Machine-learning estimates for real and hypothetical materials (not simulated directly):

With ML-HSE06, we obtain for Th2Se3 (I4/m, no. 87) a predicted energy band gap of 0.0 eV.

With ML-HSE06, we obtain for Mn3In2O8 (C2/m, no. 12) a predicted energy band gap of 2.2 eV.

Calculations on LaYMo2N6 (Pc, no. 7) with ML-HSE06 yield a predicted energy band gap of 1.8 eV.

Calculations on HgCF6 (Fm-3m, no. 225) with ML-HSE06 yield a predicted energy band gap of 4.5 eV.

Calculations on C10H13NO4 (P-1) with ML-HSE06 yield a predicted energy band gap of 4.0 eV.

Calculations on La3NS3 (Pnma, no. 62) with ML-HSE06 yield a predicted energy band gap of 2.1 eV.

With ML-HSE06, we obtain for Bi2NiZrO6 (P21/c) a predicted energy band gap of 3.8 eV.

Calculations on K3HgTe8 (R-3, no. 148) with ML-HSE06 yield a predicted energy band gap of 0.5 eV.

Calculations on KCr4Te8 (F-43m, no. 216) with ML-HSE06 yield a predicted energy band gap of 0.0 eV.

Calculations on SrO2 (P-6m2) with ML-HSE06 yield a predicted energy band gap of 3.9 eV.

With ML-HSE06, we obtain for Cs2Rb3Li4Br6Cl3 (P-3c1) a predicted energy band gap of 5.6 eV.

Calculations on KLi3Nb7O13 (R-3c, no. 167) with ML-HSE06 yield a predicted energy band gap of 0.0 eV.

With ML-PBE0, we obtain for Nb8Sr23SnO32 (Pmmm, no. 47) a predicted energy band gap of 1.1 eV.

With ML-DD-RSH-CAM with spin-orbit coupling, we obtain for Bi2B3MoO9 (P-6m2, no. 187) a predicted energy band gap of 2.9 eV.

With ML-HSE06, we obtain for Ti2GeO6 (Pnnm, no. 58) a predicted energy band gap of 3.4 eV.

With ML-HSE06, we obtain for YMgGaCl6 (C2/c, no. 15) a predicted energy band gap of 4.5 eV.